Estimates, from a fitted model

So the ML-estimated band gap of Bi0.95La0.05SBr is 1.92 eV.
So the ML-estimated band gap of In2Se2.76S0.24 is 1.86 eV.
So the ML-estimated band gap of Li3Bi0.08Sb0.92S3 (I-43m, #217) is 2.43 eV.
So the ML-estimated band gap of In1.8Cu0.13Se2.87 is 1.27 eV.